Properties predicted by machine learning for possibly hypothetical materials (not first-principles results).

ML-r²SCAN+rVV10 run on amorphous Si65Ta35 (2.301 g/cm3) (remark: a learned potential made the glass; the potential biases the coordination) finished: mean coordination = 6.0
ML-r²SCAN+rVV10 run on amorphous Ge36Se41Te23 (remark: a learned potential made the glass) finished: mean coordination = 2.7